Surrogate-model predictions

P63/mcm Hf5Si3(10-10) on Fm-3m Pt(110); ML-predicted r2SCAN+rVV10; ideal work of separation 6.19 J/m²
orthorhombic Ir<sub>3</sub>Si<sub>4</sub>(100)/trigonal SiTe<sub>2</sub>(01-11); ML-predicted r2SCAN+rVV10; ideal work of separation 1.64 J/m²
P21/c HfO2(11-1) on Fm-3m SrTe(100); ML-predicted r2SCAN+rVV10; ideal work of separation 0.64 J/m²
rutile IrO<sub>2</sub>(100)/cubic Rb<sub>2</sub>Se(110); ML-predicted r2SCAN+rVV10 (remark: this method failed a lab check: work of separation); ideal work of separation 1.22 J/m²
monoclinic Pd<sub>7</sub>Se<sub>2</sub>(001)/tetragonal Hf<sub>3</sub>Ge(100); ML-predicted r2SCAN+rVV10; ideal work of separation 4.29 J/m²
cubic GaN(110)/trigonal GeO<sub>2</sub>(10-10); ML-predicted r2SCAN+rVV10; ideal work of separation 1.84 J/m²
tetragonal Zr<sub>5</sub>Te<sub>4</sub>(100)/MoSi2-type TaNi<sub>2</sub>(110); ML-predicted r2SCAN+rVV10; ideal work of separation 1.55 J/m²
orthorhombic Pd<sub>7</sub>Se<sub>4</sub>(100)/tetragonal ZrS(001); ML-predicted r2SCAN+rVV10; ideal work of separation 1.31 J/m²
Fm-3m Rh(111) on F-43m CdTe(100); ML-predicted r2SCAN+rVV10 (remark: this method failed a lab check: work of separation); ideal work of separation 1.86 J/m²
cubic YPt<sub>3</sub>(100)/pyrite-type RuTe<sub>2</sub>(100); ML-predicted r2SCAN+rVV10 (remark: this method failed a lab check: work of separation); ideal work of separation 2.22 J/m²
cubic PrN(100)/orthorhombic MgTe<sub>2</sub>O<sub>5</sub>(001); ML-predicted r2SCAN+rVV10; ideal work of separation 0.76 J/m²
AlB2-type YSi<sub>2</sub>(10-11)/cubic AuZn(111); ML-predicted r2SCAN+rVV10; ideal work of separation 1.93 J/m²
MgSiN<sub>2</sub>(100) (β-NaFeO2 type) covered by CuZn(110); ML-predicted r2SCAN+rVV10 (remark: this method failed its lab check); ideal work of separation 1.64 J/m²
fcc Al(100)/tetragonal CoPt(100); ML-predicted r2SCAN+rVV10; ideal work of separation 4.58 J/m²
zircon-type ZrSiO<sub>4</sub>(110)/rhombohedral CuGaO<sub>2</sub>(01-12); ML-predicted r2SCAN+rVV10; ideal work of separation 0.91 J/m²
hexagonal MoN(10-10)/cubic ZrIr<sub>3</sub>(100); ML-predicted r2SCAN+rVV10; ideal work of separation 4.98 J/m²